{"compound": "VNb2In", "space_group": "Cmcm", "method": "ML-DFT (r2SCAN)", "bulk modulus B [GPa]": 140}
{"compound": "Be5Cr6Ni18Pt4", "space_group": "F-43m", "method": "ML-DFT (r2SCAN)", "bulk modulus B [GPa]": 203}
{"compound": "KBaLaF6", "space_group": "P-6", "method": "ML-DFT (r2SCAN)", "bulk modulus B [GPa]": 66}
{"compound": "Ca2LaAu", "space_group": "Pnma", "method": "ML-DFT (r2SCAN)", "bulk modulus B [GPa]": 31.2}
{"compound": "ZnPd5", "space_group": "C2/m", "method": "ML-DFT (r2SCAN)", "bulk modulus B [GPa]": 175}
{"compound": "Ca2CuAgP2", "space_group": "P-6m2", "method": "ML-DFT (r2SCAN)", "bulk modulus B [GPa]": 72}
{"compound": "Zn3CrGa3W", "space_group": "I-4", "method": "ML-DFT (r2SCAN)", "bulk modulus B [GPa]": 109}
{"compound": "NiMn2Pt9", "space_group": "P4/mmm", "method": "ML-DFT (r2SCAN)", "bulk modulus B [GPa]": 234}
{"compound": "Pr3YTa6BeSi7C3", "space_group": "Pm", "method": "ML-DFT (r2SCAN)", "bulk modulus B [GPa]": 154}
{"compound": "WOS", "space_group": "P63mc", "method": "ML-r2SCAN+rVV10", "bulk modulus B [GPa]": 81}
{"compound": "Al3Hf", "space_group": "Fm-3m", "method": "ML-DFT (r2SCAN)", "bulk modulus B [GPa]": 111}
{"compound": "Ti5NbSe6", "space_group": "C2/m", "method": "ML-DFT (r2SCAN)", "bulk modulus B [GPa]": 98}